Estimated by a model fitted to DFT

Task: estimate the surrogate HSE06 result for a complex of a Na atom at an interstitial site and interstitial Na in alpha-quartz SiO2 (P3221) (remark: shallow levels aren't counted).
Answer: ε(+2/0) referenced to the valence band edge 5.13 eV

Q: What does ML-estimated HSE06 give for La on Cu's site next to Sc on Cu's site in cuprite (Cu2O)?
A: The E_B (neutral) is 0.04 eV.

Q: What does ML-predicted HSE06 give for Cu on Ga's site next to Zr on Ga's site in zinc-blende GaAs?
A: The binding energy at E_F = mid-gap is 0.64 eV.

Q: What does ML-HSE06 give for the Cu interstitial and Al substituting for Hf on neighbouring sites in baddeleyite-type HfO2 (remark: shallow levels aren't counted)?
A: The ε(0/-2) measured down from the conduction band edge is 0.54 eV.

Task: estimate the surrogate HSE06 result for interstitial H and the Fe-on-Al substitution on neighbouring sites in wurtzite AlN (remark: shallow levels aren't counted).
Answer: +1/0 level relative to the VBM 1.98 eV

Task: estimate the surrogate r2SCAN result for F(Pt) diffusing via V(Pt) in Pt (Fm-3m) (fcc).
Answer: diffusion barrier 0.79 eV

Task: estimate the ML-predicted HSE06 result for rhenium at a silicon site beside fluorine replacing an oxygen atom in orthorhombic Si2N2O.
Answer: complex binding energy for total charge 0 2.05 eV

Q: What does ML-estimated HSE06 give for Al in place of one Si atom paired with a Ni interstitial in 4H-SiC?
A: The energy lowering upon pairing, Al_Si(-1) + Ni_i(+1) → Al_Si–Ni_i(0) is 0.88 eV.

Task: estimate the ML-estimated HSE06 result for the 1NN complex of Ni at a site normally held by La with Na on the La sublattice in rhombohedral perovskite LaAlO3 (remark: shallow levels aren't counted).
Answer: transition level above valence band (-3/-4) 4.54 eV

Q: What does ML-estimated r2SCAN give for Sn substituting Ge and migrating via a Ge vacancy in charge state +1 in Ge (Fd-3m) (diamond-cubic)?
A: The activation energy for migration is 1.15 eV.

Task: estimate the ML-r2SCAN result for the -5 state of Li_Al with a neighbouring V_Al in AlAs (zinc-blende).
Answer: energy barrier for diffusion (excluding formation) 1.68 eV

Task: estimate the ML-HSE06 result for the P_O-O_i complex in HfZrO4 (Pc) (an ordered alloy) (remark: shallow levels aren't counted).
Answer: transition level for +5/+3 relative to the VBM 1.82 eV

Q: What does estimated HSE06 give for As on Al's site next to Ca on Al's site in α-Al2O3?
A: The binding energy associated with As_Al(+2) + Ca_Al(0) → As_Al–Ca_Al(+2) is 0.53 eV.

Task: estimate the surrogate HSE06 result for an oxygen interstitial beside a lithium interstitial in beta-Ga2O3 (C2/m).
Answer: binding energy in the neutral charge state 1.56 eV

Task: estimate the estimated HSE06 result for mobile interstitial Cl carrying total charge +1 in MoS2 (P63/mmc) (bulk 2H).
Answer: migration energy 0.81 eV

Task: estimate the surrogate HSE06 result for a C interstitial paired with interstitial N in zinc-blende GaSb.
Answer: binding energy (positive if they attract) (between neutral defects) 1.36 eV